Compound, Symmetry, Case, Theory, Remark, Result
crystalline WTiC₂/a-HfO₂ stack, -, -, ML-r²SCAN, a learned potential made the glass, work of separation W_sep without relaxation 1.56 J m⁻²
Sc₂Al₂C₃, "R-3m, No. 166", (0001)-oriented surface, ML-r²SCAN, -, surface energy σ 1.41 J m⁻²
Sc₂SiTe₃, "P-1, No. 2", -, ML-r2SCAN+rVV10, -, shear modulus 27.0 GPa
amorphous SiO2/HfO2 with an oxide layer of 75% Cs and 25% Nb, -, -, ML-r²SCAN, a learned potential made the glass; this method failed a lab check; the HfO2 is largely crystalline, ΔVT -1.732 V